amorphous Si48Ni31H21 at 2.651 g/cm³
functional: ML-DFT (r2SCAN)
remark: a learned potential made the glass
static dielectric constant: 17.4

amorphous Ga₀.₆₈K₀.₁₉P₀.₁₃O₁.₄₄
functional: ML-DFT (r2SCAN)
remark: a learned potential made the glass
static dielectric constant: 8.5

amorphous Ta39Nb38Al23 oxide
functional: ML-DFT (r2SCAN)
remark: a learned potential made the glass
static dielectric constant: 16.1

amorphous Zr₀.₈₄Ba₀.₁₆O₁.₈₄
functional: ML-DFT (r2SCAN)
remark: a learned potential made the glass
static dielectric constant: 21.3

amorphous Nb48Mg27La25 oxide
functional: ML-DFT (r2SCAN)
remark: a learned potential made the glass
static dielectric constant: 20.7

amorphous Zn₀.₄₅In₀.₃₂Sn₀.₁₂W₀.₁₁O₁.₅
functional: ML-DFT (r2SCAN)
remark: a learned potential made the glass
static dielectric constant: 15.9

amorphous Ta₀.₆₄Mg₀.₂Ga₀.₁W₀.₀₆O₂.₁₃
functional: ML-DFT (r2SCAN)
remark: a learned potential made the glass
static dielectric constant: 15.7

amorphous Al₀.₄₁Ti₀.₄Hf₀.₁₉O₁.₇₉₅
functional: ML-DFT (r2SCAN)
remark: a learned potential made the glass
static dielectric constant: 17.5